Formula, Symmetry, Theory, ε(0)
monoclinic SrZn(SO3)2, "P21/c, monoclinic", ML-r²SCAN, 7.3
Cu2CdHfTe3S, Fddd, ML-r2SCANh, 11.1
tetragonal Sr2CdBrO2F, "I-4, tetragonal", ML-HSEsol, 12.0
triclinic BaAg2Te2, "P-1, triclinic", ML-r2SCAN and r2SCAN+rVV10, 15.2